Machine-learning estimates, not calculations

estimated r2SCAN+rVV10 run on Be(0001) bonded to Zr-terminated orthorhombic perovskite-structured CaZrO3(010) (remark: this method failed a lab check: a work of adhesion's change between two substrates) finished: separation work = 1.46 J m-2
estimated r2SCAN+rVV10 run on Fm-3m PaN(111) on Pnma PdGe(011) finished: ideal work of separation (W_sep) = 3.47 J m-2
estimated r2SCAN+rVV10 run on Fe(110) on Ti5Si3(10−10) (Mn5Si3 structure) (remark: this method has passed no lab check, and failed one on pairs that react) finished: separation work = 4.52 J m-2
estimated r2SCAN+rVV10 run on fcc Co(110) on top of β-W(100) finished: ideal work of separation (W_sep) = 5.29 J m-2
estimated r2SCAN+rVV10 run on fcc Rh(111) on top of cubic Li3Sb(100) (remark: this method failed a lab check: work of separation) finished: ideal work of separation (W_sep) = 2.32 J m-2
estimated r2SCAN+rVV10 run on Pnnm FeSe2(010) on Amm2 BaTiO3(010) finished: ideal work of separation (W_sep) = 0.46 J m-2
estimated r2SCAN+rVV10 run on rhombohedral Bi(0001) on top of hexagonal TlInS2(0001) (remark: this method failed a lab check: work of separation) finished: ideal work of separation (W_sep) = 0.28 J m-2
estimated r2SCAN+rVV10 run on tetragonal Co2B(101) on top of B27-TiB(101) finished: ideal work of separation (W_sep) = 4.63 J m-2
estimated r2SCAN+rVV10 run on Pnnm CrB4(101) on I-4 Cu2ZnSnS4(001) (remark: this method failed a lab check: work of separation) finished: ideal work of separation (W_sep) = 1.63 J m-2
estimated r2SCAN+rVV10 run on Al(001) bonded to lithiophosphate-structured Li3PO4(110) (remark: this method failed a lab check: a work of adhesion's change between two substrates) finished: separation work = 0.36 J m-2
estimated r2SCAN+rVV10 run on pyrite-type PdSb2(100) on top of half-Heusler YPtSb(100) (remark: this method failed a lab check: work of separation) finished: ideal work of separation (W_sep) = 1.72 J m-2
estimated r2SCAN+rVV10 run on orthorhombic V2B3(111) on top of orthorhombic SrSi6N8(010) (remark: this method failed a lab check: work of separation) finished: ideal work of separation (W_sep) = 1.81 J m-2